Surrogate-model predictions

With surrogate HSE06, we obtain for the nearest-neighbour configuration of Cl substituting for Si and P at a site normally held by Si in 4H-SiC (remark: shallow levels aren't counted) a depth of the +2/+1 level below the CBM of 1.41 eV.
Calculations on a complex of Ag in place of one C atom and S substituting for C in cubic diamond (C) with ML-predicted HSE06 (remark: shallow levels aren't counted) yield a location of ε(0/-1) above the valence band edge of 2.86 eV.